Machine-learning estimates, not calculations

aluminum arsenide (AlAs), diffusion of interstitial argon, neutral by ML-predicted DFT-r2SCAN → migration barrier 1.08 eV
4H-silicon carbide [P6_3mc], vacancy-mediated nitrogen diffusion on the silicon sublattice, -1 charge state by surrogate DFT-HSE06 → migration barrier 6.77 eV
orthorhombic yttrium trifluoride [Pnma], diffusion of interstitial bromine, -1 charge state by ML-DFT-r2SCAN → migration barrier 0.79 eV
fluorite-type calcium fluoride [Fm-3m], diffusion of interstitial tin, neutral by estimated DFT-r2SCAN → migration barrier 0.78 eV
ZrSiO4 [I41/amd], Pd migration by the interstitial mechanism, zircon-type, charge +1 by ML-estimated DFT-r2SCAN → migration barrier 0.36 eV
gallium(III) phosphide (GaP), diffusion of interstitial hafnium, +4 charge state by surrogate DFT-r2SCAN → migration barrier 2.34 eV
rhombohedral lanthanum aluminum oxide [R-3c], diffusion of interstitial sulfur, -2 charge state by ML-estimated DFT-HSE06 → migration barrier 1.23 eV
orthorhombic disilicon dinitride oxide [Cmc2_1], diffusion of interstitial carbon, neutral by ML-predicted DFT-r2SCAN → migration barrier 1.92 eV
In2O3 [Ia-3], Cr migration by the interstitial mechanism, bixbyite, charge +2 by estimated DFT-r2SCAN → migration barrier 1.1 eV
corundum aluminium oxide [R-3c], vacancy-mediated zinc diffusion on the aluminum sublattice, -3 charge state by ML-predicted DFT-r2SCAN → migration barrier 2.42 eV
Si [Fd-3m], Sc migration by the vacancy mechanism, diamond-cubic, on Si's site, paired with a vacancy of Si, charge 0 by ML-DFT-HSE06 → migration barrier 2.34 eV
anatase titania [I4_1/amd], vacancy-mediated bromine diffusion on the oxygen sublattice, +3 charge state by estimated DFT-HSE06 → migration barrier 2.03 eV
cadmium telluride (CdTe), diffusion of interstitial phosphorus, neutral by estimated DFT-r2SCAN → migration barrier 0.57 eV
zincblende boron nitride [F-43m], diffusion of interstitial gold, +1 charge state by ML-estimated DFT-HSE06 → migration barrier 1.67 eV
indium(III) phosphide (InP), diffusion of interstitial tungsten, +1 charge state by ML-DFT-HSE06 → migration barrier 1.17 eV
GaSb [F-43m], Co migration by the interstitial mechanism, zinc-blende, charge +1 by ML-predicted DFT-r2SCAN → migration barrier 0.4 eV
zinc telluride (ZnTe), diffusion of interstitial palladium, +1 charge state by surrogate DFT-r2SCAN → migration barrier 0.3 eV
polar orthorhombic hafnium dioxide [Pca2_1], diffusion of interstitial chromium, +2 charge state by surrogate DFT-r2SCAN → migration barrier 2.66 eV
bixbyite yttrium(III) oxide [Ia-3], diffusion of interstitial vanadium, +5 charge state by ML-predicted DFT-HSE06 → migration barrier 1.79 eV
diamond-cubic carbon [Fd-3m], diffusion of interstitial iodine, -1 charge state by surrogate DFT-r2SCAN → migration barrier 6.28 eV
bixbyite scandium(III) oxide [Ia-3], vacancy-mediated cadmium diffusion on the scandium sublattice, -4 charge state by estimated DFT-r2SCAN → migration barrier 2.33 eV
aluminum nitride (AlN), diffusion of interstitial phosphorus, +3 charge state by estimated DFT-HSE06 → migration barrier 1.56 eV
orthorhombic nickel monosilicide [Pnma], vacancy-mediated tungsten diffusion on the nickel sublattice by estimated DFT-r2SCAN → migration barrier 2.53 eV
zircon-type hafnium orthosilicate [I4_1/amd], diffusion of interstitial germanium, +2 charge state by ML-predicted DFT-HSE06 → migration barrier 0.8 eV